Values estimated by a neural network (not first-principles results):

melt-quenched amorphous Se63Ge28La9
functional: ML-r²SCAN+D3
remark: a learned potential made the glass
ΔE_f: -0.38 eV atom⁻¹